These calculated values have been blurred a little, so none is exact.

This section concerns crystalline Hf3TaC4 on amorphous HfO2 with 7 O/nm² between them (remark: a learned potential made the glass), whose unrelaxed work of separation in approximate r²SCAN is 1.98 J/m2.
The approximate r²SCAN prediction for the unrelaxed work of separation of a crystalline MoNbN2/a-Al2O3 stack, with 2 interfacial O atoms per nm² (remark: a learned potential made the glass) is 3.05 J/m2.
In the case of a Pt3Sr/a-SiO2 stack (remark: a learned potential made the glass), the unrelaxed work of separation from approximate r²SCAN is about 1.41 J/m2.
If you need the unrelaxed work of separation W_sep for monolayer WSe2 on NiSi2(111), approximate r2SCAN+rVV10 gives 0.53 J/m2.
Applied to ML WSe2 supported on CoSi2(111), approximate r2SCAN+rVV10 gives the unrelaxed work of separation W_sep as about 0.46 J/m2.
The unrelaxed work of separation W_sep obtained with approximate r2SCAN+rVV10 for ML PdS2 supported on NbC(100) is 1.14 J/m2.
For crystalline W3Nb on amorphous ZrO2 with 7 O/nm² between them (remark: a learned potential made the glass), the unrelaxed work of separation at the approximate r²SCAN level of theory is 2.30 J/m2.
Checked the approximate r²SCAN unrelaxed work of separation for a crystalline MoTiC2/a-HfO2 stack, with 2 interfacial O atoms per nm² (remark: a learned potential made the glass) and got 2.6 J/m2.
The table lists the approximate r²SCAN unrelaxed work of separation for largely disordered MoTl on amorphous HfO2 with 4.5 O/nm² between them (remark: a learned potential made the glass) as 2.1 J/m2.
The approximate r²SCAN unrelaxed work of separation for a crystalline PtTa/a-ZrO2 stack (remark: a learned potential made the glass) is about 3.2 J/m2.
With the approximate r²SCAN functional, the unrelaxed work of separation for a Pd3Y/a-SiO2 stack (remark: a learned potential made the glass) works out to 1.6 J/m2.
Approximate r²SCAN | a PdTa/a-HfO2 stack (remark: a learned potential made the glass) | unrelaxed work of separation | about 2.85 J/m2
Within the approximate r²SCAN approximation, the unrelaxed work of separation for a Ta3Pb/a-Al2O3 stack (remark: a learned potential made the glass) takes the value 0.09 J/m2.
